ML estimates for known or invented materials (not first-principles results).

Calculations on the (101) surface plane of Ca1 I3 Li1 (No. 62) with ML-r²SCAN+rVV10 yield a surface energy of 0.26 J/m2. With ML-r²SCAN+rVV10, we obtain for amorphous Ta55Ge26Ga19 oxide (remark: a learned potential made the glass) a Young's modulus of 80 GPa. With ML-r²SCAN, we obtain for Zr2MnNi3MoPt (P4/mmm) a bulk modulus of 172 GPa. With ML-HSE06, we obtain for amorphous As91Sr9 oxide (remark: a learned potential made the glass) a predicted gap with tail states of 4.23 eV. Calculations on Ta3Zn on amorphous HfO2 with ML-r²SCAN (remark: a learned potential made the glass; this method failed a lab check) yield an effective work function of 3.77 eV. Calculations on Rb2 Sm1 Te4 U1 (No. 186) with ML-HSE06 (remark: 4f levels left out) yield a predicted band gap of 1.10 eV. With ML-r²SCAN+rVV10, we obtain for non-crystalline 53.8In2O3–38.5Ga2O3–7.7GeO2 (mol%) (remark: a learned potential made the glass) a density of 6.20 g/cm³. Calculations on the (11-2) surface plane of Ag7 Mn3 (No. 12) with ML-r²SCAN yield a surface energy of 1.08 J/m2. With ML-HSE06 with spin–orbit coupling, we obtain for the interface of In0.6875Al0.3125As0.5625Sb0.4375 with InAs1−xPx (x = 0.1875), (001) orientation, at the in-plane lattice constant of InAs (remark: this method failed a lab check) an electron barrier from the first layer into the second of -0.53 eV. Calculations on the (010) surface plane of Al5 P3 S3 (No. 25) with ML-r²SCAN yield an ionization energy of 6.26 eV. With ML-r²SCAN, we obtain for La1 O1 S2 Te1 (No. 129) a phonon-limited resistivity at 300 K of 23.7 μΩ cm. Calculations on In0.5Al0.4375Ga0.0625As/GaAs0.4375Sb0.5625 on GaSb(001) with ML-HSE06 with spin–orbit coupling (remark: this method failed a lab check) yield a hole barrier from the first layer into the second of -0.55 eV. With ML-r²SCAN+rVV10, we obtain for Pb (001) bonded to Ti-ended Ti3AlC2 (0001) (remark: this method failed a lab check) a work of separation of 2.61 J/m². Calculations on Nd2Mn3Sb4S12 (P-1) with ML-r²SCAN yield a static dielectric constant of 39.1. Calculations on Au2 Ir4 La1 Pb1 (No. 111) with ML-r²SCAN yield a predicted band gap of 0.00 eV. With ML-r²SCAN+rVV10, we obtain for Sc (0001) bonded to LiF (001) (remark: this method failed a lab check) a work of separation of 0.40 J/m².